ML-r2SCAN meta-GGA gives Ti2NbTe3Pt4Se4 [R3m] an interband ε2 (3 eV) of 14.

ML-r2SCAN meta-GGA predicts that Sc2GaSi2 [Fmmm] has an interband ε2 (3 eV) of 16.

ML-r2SCAN meta-GGA predicts that SmCu2Ag2 [I4/mmm] has an interband ε2 (3 eV) of 8.

ML-r2SCAN meta-GGA gives La3Mg3Zn6Cu14Ni2 [C2/m] an interband ε2 (3 eV) of 10.

ML-r2SCAN meta-GGA gives Rh6AlGe [P4/mmm] an interband ε2 (3 eV) of 16.

ML-r2SCAN meta-GGA predicts that CaYNi8B2 [P6/mmm] has an interband ε2 (3 eV) of 11.

ML-r2SCAN meta-GGA gives YMg4Zn [P-62m] an interband ε2 (3 eV) of 9.

ML-r2SCAN+rVV10 predicts that YRhP2 [P4/nmm] has an interband ε2 (3 eV) of 11.

ML-r2SCAN meta-GGA gives Rh2HfAl [P6_3/mmc] an interband ε2 (3 eV) of 15.

ML-r2SCAN meta-GGA predicts that CaHf5Pt7 [Imm2] has an interband ε2 (3 eV) of 12.

ML-r2SCAN meta-GGA gives SrScPd2Zn [I-4m2] an interband ε2 (3 eV) of 9.

ML-r2SCAN meta-GGA predicts that Mg3Au2Zn2 [Cmmm] has an interband ε2 (3 eV) of 5.9.

ML-r2SCAN meta-GGA gives Bi3PdW [P2_1/m] an interband ε2 (3 eV) of 18.

ML-r2SCAN meta-GGA gives Sr5Co4Zn4 [I4/m] an interband ε2 (3 eV) of 8.

ML-r2SCAN meta-GGA predicts that YZrCr2In5Ga5 [I-4m2] has an interband ε2 (3 eV) of 19.

ML-r2SCAN meta-GGA predicts that CaCuZn2Si [I4mm] has an interband ε2 (3 eV) of 15.